According to ML-DFT (r2SCAN), BrLi2S3Cl (space group R-3m) has an average electron effective mass of 0.60 m0. According to ML-DFT (r2SCAN), RbZrSiF9 (space group R-3) has an average electron effective mass of 25.8 m0. According to ML-r2SCAN+U, Ba2VO4 (space group I4/mmm) has an average electron effective mass of 2.34 m0. At the ML-r2SCAN+rVV10 level, C3H5N5O3Zn (space group Cc) shows an average electron effective mass of 8.1 m0. At the ML-DFT (r2SCAN) level, SbOSe (space group C2/m) shows an average electron effective mass of 0.33 m0. According to ML-DFT (r2SCAN), HgMoSeO6 (space group C2) has an average electron effective mass of 1.90 m0. According to ML-DFT (r2SCAN), KTlN4O12 (space group P-1) has an average electron effective mass of 2.9 m0. According to ML-r2SCAN+U, ZnBeSe2 (space group Pmmn) has an average electron effective mass of 0.35 m0.